Estimated by a model fitted to DFT

Formula	System	Theory	Result
tetragonal zirconium(IV) oxide	interstitial silicon (Si_i) diffusion, doubly negative	ML-HSE06	migration barrier 1.26 eV
4H-carborundum	copper–phosphorus complex (Cu_i–P_Si)	estimated HSE06	binding energy (positive if they attract) (Fermi level at the valence band's top) -0.42 eV